These calculated values have been blurred a little, so none is exact.

The short answer is that the approximate PBE0 acceptor level (-/0) above E$_v$ for a C$_{O}$ center in monoclinic Ga$_2$O$_3$ is about 3.56 eV.
We consider the Si$_{Hf}$–P$_{Si}$ center in zircon-type HfSiO$_4$, for which the approximate DFT (r2SCAN) metastable triple acceptor level (3-/2-) above E$_v$ is about 5.2 eV.
The short answer is that the approximate r2SCAN+rVV10 with HSE06 band edges valence-band offset (Ba$_2$ZrO$_4$ minus BaZrO$_3$) for a tetragonal Ba$_2$ZrO$_4$(001)/cubic BaZrO$_3$(100) stack is about 0.2 eV.
Approximate DFT (r2SCAN) E$_{seg}$ at the most stable site for Ca in the Ag matrix (T = 400 K): -0.66 eV.
If approximate DFT (r2SCAN) is used for the In–vacancy pair moving on the Au sublattice in fcc Au (Fm-3m, No. 225), the resulting activation energy for diffusion is 0.34 eV.
